Estimated by a model fitted to DFT

## Pm-3m TiRe(100) on Cc Ga2S3(010)
ML-predicted r²SCAN+rVV10 results
remark: this method failed a lab check: work of separation
W_sep: 2.48 J/m^2

## Pn-3m SiC2N4(100) on P-421m BaS3(001)
ML-predicted r²SCAN+rVV10 results
W_sep: 1.25 J/m^2

## tetragonal Cr5B3(101)/kesterite Cu2ZnSnS4(100)
ML-predicted r²SCAN+rVV10 results
remark: this method failed a lab check: work of separation
W_sep: 2.91 J/m^2

## rhombohedral NiS(10-11)/CaCu5-type ThIr5(11-21)
ML-predicted r²SCAN+rVV10 results
W_sep: 2.88 J/m^2

## cubic antiperovskite Ca3PN(110)/orthorhombic BeSiN2(010)
ML-predicted r²SCAN+rVV10 results
W_sep: 1.08 J/m^2

## tetragonal TaAs(101)/α-Ga(001)
ML-predicted r²SCAN+rVV10 results
W_sep: 1.85 J/m^2

## Sb(0001) on YF3(001) (β-YF3 structure)
ML-predicted r²SCAN+rVV10 results
remark: this method failed a lab check: a work of adhesion's change between two substrates
W_sep: 0.29 J/m^2

## L12 NbIr3(110)/tetragonal ZrS(001)
ML-predicted r²SCAN+rVV10 results
W_sep: 2.61 J/m^2

## Cmcm CrB(111) on Pm-3m HoHg(100)
ML-predicted r²SCAN+rVV10 results
W_sep: 3.38 J/m^2

## Pnma PdGe(011) on Pm-3n Mo3Ga(111)
ML-predicted r²SCAN+rVV10 results
W_sep: 3.69 J/m^2

## hexagonal V2AlC(0001)/rhombohedral NaTmS2(0001)
ML-predicted r²SCAN+rVV10 results
remark: this method failed a lab check: work of separation
W_sep: 1.36 J/m^2

## pyrite-type PdAs2(100)/cubic ZrO2(111)
ML-predicted r²SCAN+rVV10 results
remark: this method failed a lab check: work of separation
W_sep: 0.68 J/m^2

## C49 ZrSi2(021)/TiSi2(111) [Fddd]
ML-predicted r²SCAN+rVV10 results
W_sep: 2.2 J/m^2

## CsCl-type ThTe(111)/anti-ThCr2Si2-type Gd2BiO2(001)
ML-predicted r²SCAN+rVV10 results
W_sep: 2.43 J/m^2

## C2/m Sr2Ru3O10(10-1) on P21/c Ca3WO6(001)
ML-predicted r²SCAN+rVV10 results
remark: this method failed a lab check: work of separation
W_sep: 1.63 J/m^2

## tetragonal MnIr(112)/tetragonal K2PdCl4(111)
ML-predicted r²SCAN+rVV10 results
remark: this method failed a lab check: work of separation
W_sep: 1.65 J/m^2

## hexagonal Cd(0001)/tetragonal CuAlSe2(110)
ML-predicted r²SCAN+rVV10 results
remark: this method failed a lab check: work of separation
W_sep: 0.46 J/m^2

## rhombohedral KLaTe2(0001)/orthorhombic Si2N2O(100)
ML-predicted r²SCAN+rVV10 results
W_sep: 0.72 J/m^2

## fcc Al(110)/orthorhombic Ba2ZnBi2(010)
ML-predicted r²SCAN+rVV10 results
remark: this method failed a lab check: work of separation
W_sep: 0.79 J/m^2

## La(001) on LaAlO3(10−10) (rhombohedral perovskite type)
ML-predicted r²SCAN+rVV10 results
remark: this method failed a lab check: a work of adhesion's change between two substrates
W_sep: 1.31 J/m^2

## orthorhombic Bi2TeO6(010)/scheelite-type ZrGeO4(001)
ML-predicted r²SCAN+rVV10 results
W_sep: 1.37 J/m^2

## MAX-phase Zr2InN(0001)/fluorite-type PtIn2(110)
ML-predicted r²SCAN+rVV10 results
W_sep: 3.32 J/m^2

## P63mc ZnS(0001)B on P-3m1 HfS2(0001)
ML-predicted r²SCAN+rVV10 results
W_sep: 0.18 J/m^2

## P6/mmm HfB2(0001) on R-3c IrF3(01-12)
ML-predicted r²SCAN+rVV10 results
remark: this method failed a lab check: work of separation
W_sep: 3.82 J/m^2